crystal & symmetry & functional & remark & result \\
\hline
amorphous Sn46In39Te15 oxide & - & ML-r2SCAN with HSE06's shift & a learned potential made the glass; this method failed a lab check & predicted Tauc-plot optical bandgap 2.5 eV \\
Mn₂Rh₃Ga & Cmmm, no. 65 & ML-r2SCAN & - & predicted electronic band gap 0.0 eV \\
MgZn2Cl6 & I-42d & ML-r2SCAN & - & average lattice thermal conductivity κ_L at 300 K without isotope scattering (Boltzmann transport equation, r2SCAN) 0.7 W/mK \\
Mg₂Si₂Cu & P4/m, no. 83 & ML-r2SCAN & - & enthalpy of formation 0.0 eV/atom \\